Within ML-hybrid DFT (HSE06), Ag on Zn's site in AgZn2GaS4 (I-42m) (remark: further charges may be stable) is found to have a transition level above valence band (0/-1) of 0.54 eV.
Within ML-DD-RSH-CAM, the point defect v_Se in CuMg₂InSe₄ (I-42m) (remark: further charges may be stable) is found to have a transition level above valence band (0/-1) of 2.92 eV.